Calculated results with some random noise added

With approximate HSE06, we obtain for the (Be(Al) + C(As)) complex in B3 AlAs (remark: Be_Al–C_As(0) may not be converged) a binding energy (isolated defects minus complex) for neutral pair from neutral constituents of -0.12 eV. Calculations on the (Al(Si) + V(N)) complex in sinoite (Si2N2O) with approximate HSE06 (remark: Al_Si–v_N can rearrange into a lower defect; v_N(0) can rearrange into a lower defect; v_N can rearrange into a lower defect) yield a binding energy (isolated defects minus complex) for (Al(Si)–V(N))⁻¹ formed from Al(Si)⁻¹ + V(N)⁰ of 0.76 eV. Calculations on the (Ba(Hf) + Ca(Hf)) complex in monoclinic HfO2 (space group P21/c) with approximate HSE06 (remark: the host may rearrange around Ba_Hf–Ca_Hf(0); the host may rearrange around Ba_Hf(0); the host may rearrange around Ca_Hf(0)) yield a binding energy (isolated defects minus complex) for (Ba(Hf)–Ca(Hf))⁰ formed from Ba(Hf)⁰ + Ca(Hf)⁰ of 1.82 eV. Calculations on the (H(i) + H(i)) complex in cubic Y2O3 with approximate HSE06 yield a binding energy (isolated defects minus complex) for (H(i)–H(i))⁺² formed from H(i)⁺¹ + H(i)⁺¹ of -0.33 eV. With approximate HSE06, we obtain for the (Si(In) + V(As)) complex in CuAu-type InGaAs2 (ordered arrangement of the alloy atoms) a binding energy (isolated defects minus complex) for (Si(In)–V(As))⁺² formed from Si(In)⁺¹ + V(As)⁺¹ of -0.74 eV. Calculations on Ga on Si's site next to interstitial Li in diamond cubic Si (space group Fd-3m) with approximate HSE06 yield a binding energy (isolated defects minus complex) for EF at midgap of 0.45 eV. With approximate HSE06, we obtain for the (Ti(Hf) + V(Si)) complex in hafnon (HfSiO4) (remark: Ti_Hf–v_Si can rearrange into a lower defect; v_Si can rearrange into a lower defect) a binding energy (isolated defects minus complex) for (Ti(Hf)–V(Si))⁻³ formed from Ti(Hf)⁰ + V(Si)⁻³ of 1.36 eV. With approximate HSE06, we obtain for the (P(Si) + O(i)) complex in quartz (SiO2) (space group P3221) a binding energy (isolated defects minus complex) for (P(Si)–O(i))⁺¹ formed from P(Si)⁺¹ + O(i)⁰ of -0.07 eV. Calculations on the (N(O) + Y(Zr)) complex in ZrSiO4 (space group I41/amd) with approximate HSE06 yield a binding energy (isolated defects minus complex) for neutral pair from neutral constituents of 1.35 eV. Calculations on Mg on Al's site next to a vacancy of Al in rhombohedral LaAlO3 (space group R-3c) with approximate HSE06 (remark: the host may rearrange around v_Al(-1)) yield a binding energy (isolated defects minus complex) for (Mg(Al)–V(Al))⁻² formed from Mg(Al)⁻¹ + V(Al)⁻¹ of 0.24 eV. Calculations on the (Sb(Sn) + Sb(Sn)) complex in cassiterite (SnO2) with approximate HSE06 yield a binding energy (isolated defects minus complex) for EF at the CBM of -0.05 eV. Calculations on the (La(Al) + Cu(i)) complex in alpha-Al2O3 with approximate HSE06 (remark: La_Al–Cu_i(+2) is lower with its parts further apart) yield a binding energy (isolated defects minus complex) for (La(Al)–Cu(i))⁺² formed from La(Al)⁰ + Cu(i)⁺² of 0.14 eV. With approximate HSE06, we obtain for the (Si(Ga) + V(Ga)) complex in β-Ga2O3 (remark: Si_Ga–v_Ga can rearrange into a lower defect; v_Ga can rearrange into a lower defect) a binding energy (isolated defects minus complex) for (Si(Ga)–V(Ga))⁻² formed from Si(Ga)⁺¹ + V(Ga)⁻³ of 1.2 eV. Calculations on the (N(O) + H(i)) complex in monoclinic ZrO2 (space group P21/c) with approximate HSE06 yield a binding energy (isolated defects minus complex) for (N(O)–H(i))⁺² formed from N(O)⁺¹ + H(i)⁺¹ of 0.88 eV. With approximate HSE06, we obtain for the (P(Te) + V(Cd)) complex in zincblende CdTe (space group F-43m) (remark: P_Te–v_Cd can rearrange into a lower defect) a binding energy (isolated defects minus complex) for (P(Te)–V(Cd))⁻² formed from P(Te)⁻¹ + V(Cd)⁻¹ of 0.16 eV. With approximate HSE06, we obtain for In on Ga's site next to Mn on Ga's site in wurtzite GaN (space group P63mc) a binding energy (isolated defects minus complex) for neutral pair from neutral constituents of 0.22 eV.